Estimates, from a fitted model

# ML-estimated band gap [electron-volts]; ML-estimated bulk modulus [GPa]; ML-estimated formation enthalpy [eV/atom]; ML-estimated shear modulus [gigapascals]; ML-estimated Debye temperature θ_D [kelvins]
Ibam Be0.97Pd0.03F2 | 5.28 23 -3.44 21 420
Sr0.09Pb0.91Se | 0.39 51 -0.62 26 170
Ga4SiC4 | 2.01 150 0.07 100 590
Rb2GeCl6 | 3.97 13 -1.66 6.8 170
K2Ga3AgSe6 | 1.94 28 -0.91 14 190
AgIn0.94Al0.06S2 | 2.00 54 -0.55 16 210
Li2S2O7 | 8.19 28 -1.88 19 400
Ag3AlP1.94As0.06 | 0.91 80 -0.20 28 230